Machine-learning estimates, not calculations

Compound, Functional, Remark, Result
C2/c LaNbO4(110) on Fm-3m MgO(100), estimated r2SCAN+rVV10, -, work per unit area to separate the interface into two free surfaces 0.65 J/m^2
film of PrCd(111) on KBr(100), estimated r2SCAN+rVV10, this method failed a lab check: work of separation, work per unit area to separate the interface into two free surfaces 0.41 J/m^2
film of Ti3AlC(110) on Ba3MgNb2O9(11-20), estimated r2SCAN+rVV10, this method failed a lab check: work of separation, work per unit area to separate the interface into two free surfaces 2.4 J/m^2
Sr(111) on top of MgO(110) (rock salt structure), estimated r2SCAN+rVV10, this method failed a lab check: a work of adhesion's change between two substrates, reversible work per unit area to separate the interface into two free surfaces 1.48 J/m^2
film of Ru(0001) on CuAu3(100), estimated r2SCAN+rVV10, -, work per unit area to separate the interface into two free surfaces 3.65 J/m^2
film of NbB2(10-11) on SnS2(0001), estimated r2SCAN+rVV10, this method failed a lab check: work of separation, work per unit area to separate the interface into two free surfaces 0.92 J/m^2
film of Ta2C(10-10) on MoB(001), estimated r2SCAN+rVV10, -, work per unit area to separate the interface into two free surfaces 5.43 J/m^2
Pnma FeB(210) on P4/mmm BaNb4O6(100), estimated r2SCAN+rVV10, -, work per unit area to separate the interface into two free surfaces 3.31 J/m^2
film of V6C5(0001) on rhombohedral Ga2O3(0001), estimated r2SCAN+rVV10, this method failed a lab check: work of separation, work per unit area to separate the interface into two free surfaces 1.73 J/m^2
film of BiFeO3(11-20) on Sr2Nb2O7(010), estimated r2SCAN+rVV10, -, work per unit area to separate the interface into two free surfaces 1.1 J/m^2
film of Fe3C(010) on PtSi(101), estimated r2SCAN+rVV10, -, work per unit area to separate the interface into two free surfaces 3.98 J/m^2
film of Pd7Se2(10-1) on Ta2Se(001), estimated r2SCAN+rVV10, -, work per unit area to separate the interface into two free surfaces 1.04 J/m^2
Pnnm NiSb2(010) on I41md NbP(101), estimated r2SCAN+rVV10, -, work per unit area to separate the interface into two free surfaces 1.79 J/m^2
film of TlAgTe(100) on CaMg2Sb2(0001), estimated r2SCAN+rVV10, -, work per unit area to separate the interface into two free surfaces 0.67 J/m^2
P3121 BeF2(10-10) on Fm-3m CoO(100), estimated r2SCAN+rVV10, -, work per unit area to separate the interface into two free surfaces 1 J/m^2
film of Pt(100) on Sr4As2O(001), estimated r2SCAN+rVV10, this method failed a lab check: work of separation, work per unit area to separate the interface into two free surfaces 2.18 J/m^2
film of β-Co(111) on Mn2Au(103), estimated r2SCAN+rVV10, -, work per unit area to separate the interface into two free surfaces 3.72 J/m^2
P6/mmm YB2(10-10) on Pnma Ca2Ge(001), estimated r2SCAN+rVV10, this method failed a lab check: work of separation, work per unit area to separate the interface into two free surfaces 2.56 J/m^2
P-3m1 Sc2C(01-11) on P-3m1 MgI2(01-11), estimated r2SCAN+rVV10, this method failed a lab check: work of separation, work per unit area to separate the interface into two free surfaces 0.74 J/m^2
film of HfB2(10-11) on RuO2(110), estimated r2SCAN+rVV10, -, work per unit area to separate the interface into two free surfaces 3.07 J/m^2
film of Sc5Si3(0001) on cubic ZnS(111)B, estimated r2SCAN+rVV10, this method failed a lab check: work of separation, work per unit area to separate the interface into two free surfaces 2.27 J/m^2
film of FePt(001) on cubic CdS(110), estimated r2SCAN+rVV10, this method failed a lab check: work of separation, work per unit area to separate the interface into two free surfaces 1.74 J/m^2
film of Hf2S(0001) on CoGa(111), estimated r2SCAN+rVV10, -, work per unit area to separate the interface into two free surfaces 4.85 J/m^2
film of La2BiO2(101) on Re(0001), estimated r2SCAN+rVV10, -, work per unit area to separate the interface into two free surfaces 2.01 J/m^2
W(110) on Ta-ended TaN(0001) (ε-TaN structure), estimated r2SCAN+rVV10, "this method has passed no lab check, and failed one on pairs that react", reversible work per unit area to separate the interface into two free surfaces 6.33 J/m^2
film of Cs2PbCl6(100) on AgGaTe2(110), estimated r2SCAN+rVV10, -, work per unit area to separate the interface into two free surfaces 0.16 J/m^2
film of CuAu(110) on GaAs(100), estimated r2SCAN+rVV10, this method failed a lab check: work of separation, work per unit area to separate the interface into two free surfaces 1.65 J/m^2
film of Pt(110) on PdCoO2(0001), estimated r2SCAN+rVV10, -, work per unit area to separate the interface into two free surfaces 4.24 J/m^2
film of ZrNi3(10-10) on Nb5N6(10-10), estimated r2SCAN+rVV10, -, work per unit area to separate the interface into two free surfaces 3.89 J/m^2
Pm-3m ErMg(111) on Fd-3m Si(100), estimated r2SCAN+rVV10, this method failed a lab check: work of separation, work per unit area to separate the interface into two free surfaces 3.19 J/m^2
film of Sn(110) on ScGe(010), estimated r2SCAN+rVV10, -, work per unit area to separate the interface into two free surfaces 1.44 J/m^2
film of hexagonal YSi2(10-10) on Pd7Se4(010), estimated r2SCAN+rVV10, -, work per unit area to separate the interface into two free surfaces 2.76 J/m^2